Learned estimates of DFT results for known or invented materials (not first-principles results)

According to ML-DFT-r2SCAN, cubic Pa4CsO12 (Im-3m) has a shear modulus of elasticity of 64 GPa. At the ML-r²SCAN+rVV10 level, tetragonal InSbO3 (P41) shows an E_form of -1.62 eV per atom.